Estimates, from a fitted model

# ML-estimated energy gap [eV]; ML-estimated melting point [K]; ML-estimated volume per atom [Å³/atom]; ML-estimated formation energy [eV/atom]; ML-estimated rigidity modulus [GPa]
Li6Fe4Si5Hg3O20 = 2.8 1312 11.45 -2.2 42
Na3Cr0.1W0.9ClO4 = 4.4 1056 16.75 -2.2 18
La2Sb3N7 = 1.9 1302 15.91 -0.36 45
lutetium manganese cadmium oxide Lu2MnCdO6 = 2.1 1899 11.65 -2.8 70
potassium yttrium zinc sulfide KYZnS3 = 3.3 1452 24.3 -1.8 21
zirconium hafnium sulfide Zr0.2Hf0.8S2 (space group No. 164) = 1.8 1705 22.4 -1.8 26
Rb2ZrBr6 = 3.4 1013 34.1 -1.9 7.2
Rb1.6Li0.4MgGe5O12 = 4.9 1405 13.63 -2.2 42
Na3Fe1.98Ba0.02SbO6 (space group No. 12) = 2.1 1470 11.37 -1.8 53
TlAlP2S6 = 2.9 873 23.7 -0.64 11
tin indium sulfide Sn0.9In0.1S = 1.1 971 24.7 -0.49 19
In3SbAs2 = 0.15 982 29.9 -0.23 26
Yb0.6Ho0.4O = 0.15 2437 14.24 -3.3 74
Al0.17Ga0.83Sb0.866As0.134 = 0.9 1017 27.7 -0.26 34
K1.98Rb0.02HgSnTe4 = 1.1 914 33.9 -0.64 9
ZnSc2Te4 spinel = 0.63 1455 29.1 -1.2 22